Learned estimates of DFT results (not calculations).

With ML-r2SCAN+U+rVV10 shifted to the HSE06 gap, we obtain for CuTa2F12 in P1 an E_onset (direct absorption, α = 10/μm) of 7.49 eV.